{"compound": "AsF5 (arsenic pentafluoride)", "space_group": "#15", "system": "evaluated at temperature T = 300 K", "method": "ML-r2SCAN+rVV10", "isotopically pure κph [W/mK]": 1.27}
{"compound": "Cs2PtSe2", "space_group": "#71", "method": "ML-r2SCAN", "r2SCAN-BTE orientationally averaged lattice thermal conductivity at 300 K in the isotopically pure limit [W/mK]": 2.16}
{"compound": "CoH2As2O7", "space_group": "#15", "system": "evaluated at temperature T = 300 K", "method": "ML-r2SCAN+U", "isotopically pure κph [W/mK]": 3.7}
{"compound": "HfTi2S6", "space_group": "P-31m", "system": "at 300 K", "method": "ML-r2SCAN+rVV10", "isotopically pure κph [W/mK]": 5.5}